All values below are estimates from a machine-learned model of what the named method would give, not calculations or measurements. Some random noise has been added.

For a pair of adjacent defects in wurtzite ZnO comprising an interstitial H atom and a single Ti interstitial (remark: all defects neutral), the binding energy at the ML-predicted HSE06 level of theory is 1.28 eV.
Result for the nearest-neighbour configuration of the Al vacancy and Cd substituting for Al in θ-Al2O3, ML-predicted HSE06 level, neutral-pair binding energy: about 1.8 eV.
Applied to the nearest-neighbour configuration of Cl at a site normally held by S and substitutional O on the S site in monolayer WS2, ML-predicted HSE06 gives the pairing energy (isolated neutral defects minus neutral pair, positive if bound) as 0.96 eV.
For the 1NN complex of Sb occupying one Mo site with a single Zr interstitial in bulk 2H-MoS2, ML-predicted HSE06 gives the pair binding energy (energy of the isolated neutral defects minus that of the neutral pair) as about 1.9 eV.
For an extra Zr atom between lattice sites next to interstitial H in zinc-blende GaAs (remark: all defects neutral), we find the ML-predicted HSE06 defect-pair binding energy to be 1.69 eV.
Question: For ZrSiO4 (I41/amd) containing Hf substituting for Si and a vacancy left by a missing Si atom as nearest neighbours, what is the binding energy (energy released when two neutral defects form a neutral pair) in ML-predicted HSE06? Answer: about 2.3 eV.
Note on a single Zr atom replacing Sc and a single H atom replacing O on neighbouring sites in bixbyite Sc2O3: neutral-state binding energy with ML-predicted HSE06 is 2.3 eV.
Going by ML-predicted HSE06, the binding energy (energy released when two neutral defects form a neutral pair) for a single C atom replacing Al and the Sb_As substitutional defect on neighbouring sites in AlAs (F-43m) should be about 0.9 eV.
